# Surrogate-model predictions

compound & symmetry & theory & G [GPa] \\
\hline
SiAs$_4$Se$_7$ & P$\bar{3}$m1 & ML-r2SCAN+D4 & 25.1 \\